Estimated by a model fitted to DFT

Calculations on ZrIr3(100) (Pm-3m) on an As2O5(100) (P2_12_12_1) substrate with ML-predicted r²SCAN+rVV10 (remark: this method failed a lab check: work of separation) yield an interfacial work of separation of 3.15 J/m².

Calculations on Pnma CaSnO3(010) on P21/m HfSe3(001) with ML-predicted r²SCAN+rVV10 yield an interfacial work of separation of 0.43 J/m².

With ML-predicted r²SCAN+rVV10, we obtain for Cmcm HfSi2(010) on Pmmn Cu3Ge(001) an interfacial work of separation of 2.95 J/m².

With ML-predicted r²SCAN+rVV10, we obtain for CrO2(110) (P4_2/mnm) on an Y5Si3(10-10) (P6_3/mcm) substrate an interfacial work of separation of 4.01 J/m².

Calculations on ScAl3N4(010) (Cm) [wurtzite (11-20)] on a MnF2(101) (P4_2/mnm) substrate with ML-predicted r²SCAN+rVV10 yield an interfacial work of separation of 2.15 J/m².

Calculations on Ba3SnO(100) (Pm-3m) on an AlP(100) (F-43m) substrate with ML-predicted r²SCAN+rVV10 (remark: this method failed a lab check: work of separation) yield an interfacial work of separation of 2.13 J/m².

With ML-predicted r²SCAN+rVV10, we obtain for Ti5Se4(110) (I4/m) on a CuCrO2(1-102) (R-3m) substrate (remark: this method failed a lab check: work of separation) an interfacial work of separation of 0.93 J/m².

With ML-predicted r²SCAN+rVV10, we obtain for Sn(100) (I4_1/amd) on an AlWO4(20-1) (C2/m) substrate (remark: this method failed a lab check: work of separation) an interfacial work of separation of 0.73 J/m².